Formula  Space group  System  Theory  Remark  Result
In₂BAlP₄(110) surface  I4̄2m, No. 121  -  ML-DFT (r2SCAN)  -  γ_surf 0.8 J/m^2
YbSe(110) surface  Pm3̄m, No. 221  -  ML-DFT (r2SCAN)  -  E_vac − E_F 2.8 eV
Ba₇Al₈Ni₁₃Pd₇  P2₁/m, No. 11  -  ML-DFT (r2SCAN)  -  predicted VBM–CBM gap 0.0 eV
NaPrTe₂  Fd3̄m, No. 227  substitutional I impurity at the Te site  ML-hybrid DFT (HSE06)  further charges may be stable; 4f levels left out  E(+/0) - E_VBM 1.6 eV